amorphous SiO2-Na2O-Y2O3-SrO (molar ratio 74.7:9.2:5.7:10.3) by ML-r2SCAN (remark: a learned potential made the glass) → static dielectric constant 6.68
amorphous Hf0.87Lu0.13O1.01N0.62 by ML-r2SCAN (remark: a learned potential made the glass) → static dielectric constant 23.0
amorphous Sn38Ge37As18Ga7 by ML-r2SCAN (remark: a learned potential made the glass) → static dielectric constant 26.8
amorphous ZnO-In2O3-SiO2 (molar ratio 59.6:24.2:16.1) by ML-r2SCAN (remark: a learned potential made the glass) → static dielectric constant 13.0
amorphous Hf0.88Al0.07Bi0.05O0.78N0.78 by ML-r2SCAN (remark: a learned potential made the glass) → static dielectric constant 24.5
amorphous Zr0.78P0.22O0.91N0.8 by ML-r2SCAN (remark: a learned potential made the glass) → static dielectric constant 24.0
amorphous In38Sn32Ta16Si14 oxide by ML-r2SCAN (remark: a learned potential made the glass) → static dielectric constant 14.2
amorphous La79Y21 oxynitride with 42% N by ML-r2SCAN (remark: a learned potential made the glass) → static dielectric constant 27.0
amorphous Al2O3/SiO2-doped B2O3 (12.5 mol% Al2O3 and 7.7 mol% SiO2) by ML-r2SCAN (remark: a learned potential made the glass) → static dielectric constant 3.82
amorphous Ca0.67Ba0.33O0.8N0.13 by ML-r2SCAN (remark: a learned potential made the glass) → static dielectric constant 16.6
amorphous Al0.51Hf0.49O0.36N0.92 by ML-r2SCAN (remark: a learned potential made the glass) → static dielectric constant 17.6
amorphous Se44Nb33Te23 by ML-r2SCAN (remark: a learned potential made the glass) → static dielectric constant 18.5